Pb2In2O7 (space group Fd-3m); ML-r²SCAN (remark: without LO-TO splitting); ω_max(Γ): 675 cm^-1
Sr5Nb4O15 (space group P-3m1); ML-HSE06 (remark: without LO-TO splitting); ω_max(Γ): 889 cm^-1
Sm2Mg3Cu9NiO16 (space group Cmce); ML-r²SCAN+U (remark: without LO-TO splitting); ω_max(Γ): 666 cm^-1
Li4US5 (space group I4/m); ML-HSEsol (remark: without LO-TO splitting); ω_max(Γ): 400 cm^-1
LiCoPO4 (space group P-1); ML-r²SCAN+U (remark: without LO-TO splitting); ω_max(Γ): 1119 cm^-1
MgCl2F4 (space group Fddd); ML-PBE0 (remark: without LO-TO splitting); ω_max(Γ): 599 cm^-1
NaRhS2 (space group R-3m); ML-r²SCAN (remark: without LO-TO splitting); ω_max(Γ): 335 cm^-1
BaAu2F8 (space group I422); ML-r²SCAN (remark: without LO-TO splitting); ω_max(Γ): 602 cm^-1
NaZnAsO4 (sodium zinc arsenate) (space group P6_3); ML-r²SCAN (remark: without LO-TO splitting); ω_max(Γ): 893 cm^-1
PtFe2O4 (space group Ama2); ML-r²SCANh (remark: without LO-TO splitting); ω_max(Γ): 705 cm^-1
Hg2Te2S (space group C2/m); ML-r²SCAN+rVV10 (remark: without LO-TO splitting); ω_max(Γ): 309 cm^-1
Cr4Ti5GeO18 (space group P1); ML-HSEsol (remark: without LO-TO splitting); ω_max(Γ): 804 cm^-1